ML-r2SCAN meta-GGA predicts that Zr2Ca2Cu3 in R-3m has a formation enthalpy with spin-orbit coupling of 0.0 eV/atom.
ML-r2SCAN meta-GGA gives FrRe3O6F10 in P-1 a formation enthalpy with spin-orbit coupling of -2.3 eV/atom.
ML-r2SCAN meta-GGA predicts that Yb4Ni13S4 in I4/m has a formation enthalpy with spin-orbit coupling of -0.6 eV/atom.
ML-r2SCAN meta-GGA gives SrMgCuSi2 in I-4m2 a formation enthalpy with spin-orbit coupling of -0.4 eV/atom.